At the ML-r²SCAN+rVV10 level, a neutral H vacancy in C18H18ClBeO [P-1] (H-rich growth conditions) shows a net moment change of 0.9 μB.